# Approximate values from a learned model for known or invented materials (not first-principles results)

ML-r2SCAN meta-GGA run on K3Al4(PO4)2F9 (P21/m) finished: static dielectric constant ε_0 = 6.6
ML-r2SCAN meta-GGA run on amorphous Si0.54La0.27Y0.19O1.24N0.35 (remark: a learned potential made the glass) finished: ε(0) = 13.9